- monolayer ZrNCl on Fe(110): ML-r2SCAN+rVV10 ideal work of separation (unrelaxed) 0.44 J m⁻²
- TiAl (101) bonded to IrO<sub>2</sub> (110) (rutile type): ML-r2SCAN+rVV10 (remark: this method failed a lab check) work of separation W<sub>sep</sub> 4.93 J m⁻²
- triclinic C<sub>10</sub>H<sub>11</sub>N<sub>3</sub>O<sub>3</sub>(1-21) surface in P-1, from the bulk band edges: ML-hybrid DFT (HSE06) E<sub>vac</sub> − E<sub>VBM</sub> 6.07 eV
- orthorhombic Sr<sub>2</sub>Ac<sub>3</sub>Cu<sub>3</sub>Rh<sub>2</sub>(001) surface in Pmm2: ML-DFT (r2SCAN) ΔE_OH* (r2SCAN) -1.98 eV